PdSn3 contact to 3C-SiC(110) by ML-r²SCAN with HSE06 band edges (remark: this method failed a lab check) => electron barrier 0.67 eV
Rh2Sb contact to H-terminated diamond(100) by ML-r²SCAN with HSE06 band edges (remark: this method failed a lab check) => electron barrier 4.91 eV
Ni3Si on H-terminated diamond(001) by ML-r²SCAN with HSE06 band edges (remark: this method failed a lab check) => electron barrier 4.91 eV
CuZn contact to AlN(000-1) by ML-r²SCAN with HSE06 band edges (remark: this method failed a lab check) => electron barrier 3.40 eV
Ni5Ga3 contact to BP(110) by ML-r²SCAN with HSE06 band edges (remark: this method failed a lab check) => electron barrier 1.33 eV
Cr3Si contact to diamond(110) by ML-r²SCAN with HSE06 band edges (remark: this method failed a lab check) => electron barrier 4.18 eV
HfPd3 contact to ZnO(10-10) by ML-r²SCAN with HSE06 band edges (remark: this method failed a lab check) => electron barrier -0.12 eV
Ni5Ga3 on N-terminated diamond(110) by ML-r²SCAN with HSE06 band edges (remark: this method failed a lab check) => electron barrier 2.44 eV
Ta2Ni contact to Si(111), with Se segregated at the interface by ML-r²SCAN with HSE06 band edges (remark: this method failed a lab check) => electron barrier 0.45 eV
Nb3Os contact to β-Ga2O3(001) by ML-r²SCAN with HSE06 band edges (remark: this method failed a lab check) => electron barrier 0.02 eV
YNi5 contact to Si(110) by ML-r²SCAN with HSE06 band edges (remark: this method failed a lab check) => electron barrier 0.48 eV
Hf2Si contact to InAlAs2(001) by ML-r²SCAN with HSE06 band edges (remark: this method failed a lab check) => electron barrier 0.53 eV
TaPt3 contact to Ga2AsP(001) by ML-r²SCAN with HSE06 band edges (remark: this method failed a lab check) => electron barrier 1.04 eV
FeNi3 contact to 6H-SiC(0001) by ML-r²SCAN with HSE06 band edges (remark: this method failed a lab check) => electron barrier 1.36 eV
PtBi2 contact to AlN(000-1) by ML-r²SCAN with HSE06 band edges (remark: this method failed a lab check) => electron barrier 3.42 eV
TiFe contact to c-BN(110) by ML-r²SCAN with HSE06 band edges (remark: this method failed a lab check) => electron barrier 3.11 eV